Estimates for ideal, clean interfaces

YbSi2 (10-11) on a TiN (100) substrate by surrogate r2SCAN+rVV10 -> work per unit area to separate the interface into two free surfaces 1.2 J m-2
BaAg5 (0001) on a TiGe2 (010) substrate by surrogate r2SCAN+rVV10 -> work per unit area to separate the interface into two free surfaces 1.8 J m-2
film of Cu (111) on C (001) (diamond type) by surrogate r2SCAN+rVV10 (remark: this method failed its lab check) -> reversible work per unit area to separate the interface into two free surfaces 2.7 J m-2
Sc3InN (110) on an Au (111) substrate by surrogate r2SCAN+rVV10 -> work per unit area to separate the interface into two free surfaces 2.9 J m-2